Predictions of a model fitted to DFT for materials that may not exist

ScInS3 (11-20) (R3m) was studied in ML-RPBE, where its adsorption energy of O by RPBE equals 0.79 eV.

Within ML-r²SCAN, the (001) surface of OsC (Pnnm) is found to have an adsorption energy of CO by r2SCAN of -2.18 eV.

Ca2Ag5Al5 (011) (Immm) was studied in an ML model of the study of adsorption in HSE06+D4 (starting from r²SCAN's structures), where its adsorption energy of OH by HSE06+D4 equals -1.73 eV.

OCuZnGeS4 (010) (Pc) was studied in ML-r²SCAN, where its adsorption energy of OH by r2SCAN equals 0.87 eV.

Within ML-r²SCAN, the (0001) surface of V4Se4Fe3 (P-6m2) is found to have an adsorption energy of F by r2SCAN of -1.16 eV.

AlTaWO7 (1-31) (P1) was studied in an ML model of the study of adsorption in HSE06+D4 (starting from r²SCAN's structures), where its adsorption energy of OH by HSE06+D4 equals 0.98 eV.

The (112) surface of EuAu2Ge2 (P4/nmm) was studied in ML-r²SCAN, where its adsorption energy of N by r2SCAN equals 0.45 eV.

Within an ML model of the study of adsorption in HSE06+D4 (starting from r²SCAN's structures), Au2CuZn (110) (Fm-3m) is found to have an adsorption energy of COOH by HSE06+D4 of -0.63 eV.

MgGa2TiO6 (1-10) (P-1) was studied in ML-r²SCAN, where its adsorption energy of N by r2SCAN equals 2.63 eV.

Within ML-RPBE, ScZr2Ta3C6 (010) (C2/m) is found to have an adsorption energy of CO by RPBE of -1.04 eV.

Within ML-RPBE, Hf5Al (010) (Cmmm) is found to have an adsorption energy of S by RPBE of -3.40 eV.

Within an ML model of the study of adsorption in HSE06+D4 (starting from r²SCAN's structures), the (100) surface of Cu2ZnSiSe3S (Cm) is found to have an adsorption energy of S by HSE06+D4 of 0.88 eV.

Within ML-RPBE, La4NiSn3 (010) (Pmm2) is found to have an adsorption energy of C by RPBE of 2.28 eV.

The (0001) surface of Sc2Re2Rh (P-6) was studied in ML-RPBE, where its adsorption energy of H by RPBE equals -0.72 eV.

Within ML-r²SCAN, the (211) surface of Nb3InBi (I4mm) is found to have an adsorption energy of CH3 by r2SCAN of -0.07 eV.

Within ML-RPBE, the (112) surface of Rb6V6Sb2As (P-4m2) is found to have an adsorption energy of S by RPBE of -2.23 eV.

Sc8PaN9 (110) (I4/mmm) was studied in ML-RPBE, where its adsorption energy of OH by RPBE equals -1.14 eV.

Within ML-RPBE, Zr3O (11-22) (P-31c) is found to have an adsorption energy of N by RPBE of -3.12 eV.

ZnGa5Bi (001) (P4/mmm) was studied in ML-RPBE, where its adsorption energy of H by RPBE equals 0.54 eV.

The (10-11) surface of Ni7Au (P63/mmc) was studied in ML-r²SCAN, where its adsorption energy of O by r2SCAN equals -0.16 eV.

The (110) surface of LiCo2Ge (Fm-3m) was studied in ML-RPBE, where its adsorption energy of H by RPBE equals -0.95 eV.

The (111) surface of ThHf7C8 (Fm-3m) was studied in ML-RPBE, where its adsorption energy of Cl by RPBE equals -2.42 eV.

KCu3Zn2 (110) (Cmcm) was studied in ML-BEEF-vdW, on RPBE's structures, where its adsorption energy of H by BEEF-vdW equals -0.15 eV.

Within ML-r²SCAN, L10 VRh (001) is found to have an adsorption energy of H by r2SCAN of -0.79 eV.